Estimates, from a fitted model

For each compound: ML-estimated bulk modulus B [gigapascals]; ML-estimated heat of formation [eV/atom]; ML-estimated Debye temperature [K]; ML-estimated maximum zone-centre phonon frequency [cm⁻¹]; ML-estimated Young modulus [gigapascals]
Pt₃C is 240 0.12 230 612 155
AlInSe3 is 34 -0.9 210 413 44.8
antimony(V) fluoride (SbF₅) is 14 -2.3 230 745 34.3
Cs2Se is 14 -1.3 110 102 15.3
Ga₀.₅₃In₀.₄₇P is 78 -0.44 360 366 107
Mo₀.₇₆W₀.₂₄Te₂ is 37 -0.26 180 285 64
Ca₀.₀₀₂₉Sr₀.₀₂₆₁Hf₀.₀₂₉Al₀.₉₄₂N is 190 -1.6 830 827 278
Cr₂CAs is 180 -0.19 510 662 230
Cd₀.₉Ni₀.₁Se is 52 -0.63 180 218 42.2
Ba₂NiAsPbF₇ is 57 -2.9 260 499 64
La₂Sc₄Zn₂O₁₁ is 160 -3.4 510 700 198
SrZnAlGe₅N₉ is 150 -0.57 530 924 209
Mn₀.₁Mg₀.₉Sb₂O₄ is 53 -1.9 300 725 61
Pr₃Nd₂Ge₄ is 68 -1.0 250 200 93
Cs₀.₉₅Rb₀.₀₅I₃ is 5.9 -0.9 87 168 9.8
indium(II) oxide (InO) is 90 -1.6 270 505 77
bismuth dichloride (BiCl₂) is 25 -0.9 150 268 27.3
Fm-3m SSb is 37 -0.23 200 242 44.5
KCo(GeO3)2 is 90 -1.9 430 891 109
AgTmS₂ (#166) is 66 -1.5 220 285 65
ZnBiSO is 68 -1.0 230 525 72
YBPd₃ is 150 -0.71 290 522 154
Tl₉C₂NiNCl₂O₄ is 32 -0.59 130 1095 29.9
Ni4Sb11.03Sn0.97 is 90 -0.19 250 223 110
manganese disilicide (MnSi₂) (#180) is 160 -0.27 760 466 319
Ti₀.₁Gd₀.₉CoO₃ (#62) is 190 -2.6 470 688 238
Zr0.25Si0.75TiO4 is 160 -3.3 640 1026 205
Fe₂Ge₉Sr is 80 -0.17 330 283 123
aluminum orthovanadate (AlVO₄) is 120 -2.8 640 1017 179
Nd₀.₈Tm₀.₂InN₂ is 150 -0.9 410 572 197
C2/c CaNiSn2O6 is 160 -2.1 470 724 183
CuNi₇ is 180 -0.04 450 300 207